Crystal, Theory, Remark, E_form [eV per atom]
a-TeSnSiOx (Te:Sn:Si = 49:28:23), ML-r²SCAN+rVV10, a learned potential made the glass, -1.70
amorphous silicon yttrium aluminum zirconium oxynitride (Si₀.₆₃Y₀.₁₆Al₀.₁₅Zr₀.₀₆O₁.₃₄₂N₀.₃₃₅), ML-r²SCAN+rVV10, a learned potential made the glass, -2.76
a-Ge₀.₅₁Ba₀.₄₉Ox, ML-r²SCAN+rVV10, a learned potential made the glass, -2.47
amorphous Si86Al14 oxynitride with 58% N, ML-r²SCAN+rVV10, a learned potential made the glass, -1.80
amorphous Si64H36 oxide, ML-r²SCAN+rVV10, a learned potential made the glass, -2.69
amorphous Fe52B35Sr13, ML-r2SCAN meta-GGA, a learned potential made the glass, 0.04
amorphous Co67Zn27W6 oxide, ML-r²SCAN+rVV10, a learned potential made the glass, -1.69
amorphous tin indium gallium oxide (Sn₀.₈₃In₀.₁₂Ga₀.₀₅O₁.₉₁₅), ML-r²SCAN+rVV10, a learned potential made the glass, -1.75
"a-Al–Ge–Te (49 at.% Al, 18 at.% Ge and 33 at.% Te)", ML-r²SCAN+rVV10, a learned potential made the glass, -0.18
amorphous In31Ga30W22Zn17 oxide, ML-r²SCAN+rVV10, a learned potential made the glass, -1.95
amorphous La58Hf17Si17Mo8 oxide, ML-r²SCAN+rVV10, a learned potential made the glass, -3.51
a-P–N (68 at.% P and 32 at.% N), ML-r2SCAN meta-GGA, a learned potential made the glass, -0.27
a-Zr₀.₄₄Hf₀.₂₅Lu₀.₁₉Ti₀.₁₂Ox, ML-r²SCAN+rVV10, a learned potential made the glass, -3.68
amorphous C34B55Si11 at 2.629 g/cm³, ML-r²SCAN+rVV10, a learned potential made the glass, 0.26
amorphous hafnium yttrium aluminum oxynitride (Hf₀.₈₁Y₀.₁₁Al₀.₀₈O₀.₃₆₂N₁.₀₂₉), ML-r²SCAN+rVV10, a learned potential made the glass, -2.23
amorphous Zn45Co38Sn17 oxide, ML-r²SCAN+rVV10, a learned potential made the glass, -1.68
"a-B–O–H (8 at.% B, 61 at.% O and 31 at.% H, 3.077 g/cc)", ML-r²SCAN+rVV10, a learned potential made the glass, -0.64
a-Pb₀.₅Nb₀.₂Al₀.₁₆In₀.₁₄Ox, ML-r²SCAN+rVV10, a learned potential made the glass, -2.16
amorphous C44Nb56, ML-r2SCAN meta-GGA, a learned potential made the glass, -0.29
amorphous Sc80Al20 oxide, ML-r²SCAN+rVV10, a learned potential made the glass, -3.68
a-La₀.₅₄Ta₀.₂₈Nb₀.₁₁Zr₀.₀₇Ox, ML-r²SCAN+rVV10, a learned potential made the glass, -3.50
a-Ta₀.₄Bi₀.₃₇Hf₀.₂₃Ox, ML-r²SCAN+rVV10, a learned potential made the glass, -2.68
"a-As–Te–Se (36 at.% As, 42 at.% Te and 22 at.% Se)", ML-r²SCAN+rVV10, a learned potential made the glass, 0.07
a-Al₀.₄₂Si₀.₄B₀.₁₈Ox, ML-r²SCAN+rVV10, a learned potential made the glass, -2.95
amorphous hafnium strontium silicon oxynitride (Hf₀.₅₉Sr₀.₃₂Si₀.₀₉O₁.₁₂N₀.₃₇₃), ML-r²SCAN+rVV10, a learned potential made the glass, -3.01
amorphous Si93Mo7 at 2.444 g/cm³, ML-r²SCAN+rVV10, a learned potential made the glass, 0.24
a-Sn–S (34 at.% Sn and 66 at.% S), ML-r²SCAN+rVV10, a learned potential made the glass, -0.29
"a-Sc–Te–S (47 at.% Sc, 42 at.% Te and 11 at.% S)", ML-r²SCAN+rVV10, a learned potential made the glass, -1.15
"Fe–W–Si–B metallic glass (55 at.% Fe, 22 at.% W, 6 at.% Si and 17 at.% B)", ML-r2SCAN meta-GGA, a learned potential made the glass, 0.11
a-Al₀.₄₉Nb₀.₃₂Sc₀.₁₉Ox, ML-r²SCAN+rVV10, a learned potential made the glass, -3.19
amorphous Sb6Si13Te81, ML-r²SCAN+rVV10, a learned potential made the glass, 0.07
a-Hf₀.₄₃Nb₀.₃₁Al₀.₁₇Mg₀.₀₉Ox, ML-r²SCAN+rVV10, a learned potential made the glass, -3.30